Machine-learning estimates, not calculations

{"formula": "zinc-blende SiC", "case": "C_Si-Zn_C complex", "xc": "ML-predicted HSE06", "remark": "shallow levels aren't counted", "location of ε(+2/+1) above the valence band edge [eV]": 0.14}
{"formula": "α-Al2O3", "case": "single N interstitial and the H interstitial on neighbouring sites", "xc": "ML-estimated HSE06", "remark": "shallow levels aren't counted", "+2/+1 charge-state transition energy above the VBM [eV]": 2.27}
{"formula": "diamond cubic Si", "case": "B on Si's site next to Cd on Si's site", "xc": "ML-HSE06", "remark": "shallow levels aren't counted", "transition level above valence band (-1/-2) [eV]": 0.95}
{"formula": "wurtzite GaN", "case": "Ga interstitial in the first coordination shell of Sb on the Ga sublattice", "xc": "surrogate HSE06", "remark": "shallow levels aren't counted", "position of the +2/+1 level above the VBM [eV]": 2.7}
{"formula": "bulk hexagonal BN", "case": "nearest-neighbour pair of interstitial Be and the Si-on-B substitution", "xc": "ML-estimated HSE06", "remark": "shallow levels aren't counted", "transition level for +1/-1 relative to the VBM [eV]": 4.65}
{"formula": "hexagonal La2O3", "case": "As_La-Hf_La pair", "xc": "estimated HSE06", "remark": "shallow levels aren't counted", "-3/-5 thermodynamic level (from VBM) [eV]": 5.07}
{"formula": "α-quartz SiO2", "case": "interstitial K atom and the As-on-Si substitution on neighbouring sites", "xc": "estimated HSE06", "remark": "shallow levels aren't counted", "+2/+1 charge-state transition energy above the VBM [eV]": 2.9}
{"formula": "monoclinic HfO2", "case": "Al on Hf's site next to interstitial Cr", "xc": "ML-HSE06", "remark": "shallow levels aren't counted", "E(+3/+2) − E_VBM [eV]": 1.53}
{"formula": "orthorhombic Si2N2O", "case": "Sr_Si substitutional defect and Zn at a site normally held by Si side by side", "xc": "ML-HSE06", "remark": "shallow levels aren't counted", "ε(-1/-2) above the valence band maximum [eV]": 2.35}
{"formula": "hafnon (HfSiO4)", "case": "Mo_Si-V_O pair", "xc": "ML-estimated HSE06", "remark": "shallow levels aren't counted", "ε(-1/-2) referenced to the valence band edge [eV]": 5.67}
{"formula": "wurtzite BeO", "case": "W on Be's site next to interstitial Be", "xc": "ML-estimated HSE06", "remark": "shallow levels aren't counted", "transition level above valence band (+5/+4) [eV]": 1.05}
{"formula": "InGaZnO4", "sg": "P2/m", "case": "In on Ga's site next to a vacancy of In, an ordered alloy", "xc": "ML-HSE06", "remark": "shallow levels aren't counted", "transition level above valence band (+1/0) [eV]": 0.64}
{"formula": "monoclinic ZrO2", "case": "interstitial Cl atom next to one Sc atom in place of a host Zr atom", "xc": "ML-HSE06", "remark": "shallow levels aren't counted", "0/-1 level, VBM-referenced [eV]": 2.68}
{"formula": "wurtzite ZnO", "case": "nearest-neighbor pair of substitutional antimony on the zinc sublattice and beryllium in place of one zinc atom", "xc": "estimated HSE06", "remark": "shallow levels aren't counted", "+2/+1 level relative to the VBM [eV]": 1.66}
{"formula": "wurtzite AlN", "case": "Sb-on-Al substitution next to Y occupying one Al site", "xc": "ML-predicted HSE06", "remark": "shallow levels aren't counted", "(+2/0) level measured from the valence band maximum [eV]": 3.53}
{"formula": "bixbyite In2O3", "case": "nearest-neighbour configuration of a single Li atom replacing In and O at an interstitial site", "xc": "ML-estimated HSE06", "remark": "shallow levels aren't counted", "position of the +1/0 level above the VBM [eV]": 0.75}
{"formula": "tetragonal rutile SnO2", "case": "Ca at a site normally held by Sn and a single Li interstitial side by side", "xc": "ML-predicted HSE06", "remark": "shallow levels aren't counted", "transition level above valence band (0/-1) [eV]": 0.79}
{"formula": "HfZrO4", "sg": "Pc", "case": "Mg on Zr's site next to Re on Hf's site, an ordered alloy", "xc": "ML-estimated HSE06", "remark": "shallow levels aren't counted", "-3/-4 level, VBM-referenced [eV]": 5.14}
{"formula": "zinc-blende GaAs", "sg": "F-43m", "case": "Te_As substitutional defect paired with the Cu interstitial at nearest-neighbour distance", "xc": "ML-predicted HSE06", "remark": "shallow levels aren't counted", "+2/0 charge-state transition energy above the VBM [eV]": 0.95}
{"formula": "rock-salt MgO", "case": "1NN complex of Na substituting for Mg with the Nb-on-Mg substitution", "xc": "ML-predicted HSE06", "remark": "shallow levels aren't counted", "ε(+1/0) − E_V [eV]": 4.08}
{"formula": "tungstenite (WS2)", "sg": "P63/mmc", "case": "Ag on W's site next to a vacancy of W", "xc": "ML-HSE06", "remark": "shallow levels aren't counted", "thermodynamic charge transition level (0/-1) from the valence band [eV]": 0.25}
{"formula": "C", "sg": "Fd-3m", "case": "Au substituting for C in the first coordination shell of Sn occupying one C site", "xc": "ML-predicted HSE06", "remark": "shallow levels aren't counted", "thermodynamic charge transition level (+1/0) from the valence band [eV]": 1.2}
{"formula": "cuprite Cu2O", "case": "Co atom at an interstitial site beside a Lu atom occupying a Cu site", "xc": "surrogate HSE06", "remark": "shallow levels aren't counted", "+1/0 charge-state transition energy above the VBM [eV]": 1.79}
{"formula": "bulk 2H-WSe2", "case": "Al on W's site next to C on W's site", "xc": "surrogate HSE06", "remark": "shallow levels aren't counted", "location of ε(0/-1) above the valence band edge [eV]": 0.28}